Estimated by a model fitted to DFT

{"formula": "Pm-3m PdCu3 (110)/P6_3/m Nb3Te4 (10-10) interface", "xc": "ML-predicted r2SCAN+rVV10", "ideal work of separation [J m⁻²]": 2.07}
{"formula": "P-6m2 MoP(10-11) on P-3m1 PtTe2(0001)", "xc": "ML-predicted r2SCAN+rVV10", "ideal work of separation [J m⁻²]": 1.46}
{"formula": "Ir(111) on MoSi2(110) (molybdenum disilicide structure)", "xc": "ML-predicted r2SCAN+rVV10", "remark": "this method has passed no lab check, and failed one on pairs that react", "ideal work of separation [J m⁻²]": 4.63}
{"formula": "P4_2/mnm Ti2N (110)/P6_3/m Si3N4 (11-20) interface", "xc": "ML-predicted r2SCAN+rVV10", "remark": "this method failed a lab check: work of separation", "ideal work of separation [J m⁻²]": 2.92}